Rough figures, taken from calculations and perturbed at random

ZrO2 [P21/c], Mg_Zr + V_Zr complex [-6], monoclinic by approximate r2SCAN (remark: The guest and the vacancy have formal charges of one sign, so they may repel, and be kept together only by the definition) → rate-limiting migration barrier (along [0 0 1]) 2.19 eV
polar orthorhombic HfO2, Ti-on-Hf substitution in the first coordination shell of Al on the Hf sublattice by approximate HSE06 → binding energy (positive if they attract) (Al_Hf(-1) + Ti_Hf(-2) → Al_Hf–Ti_Hf(-3)) 0.09 eV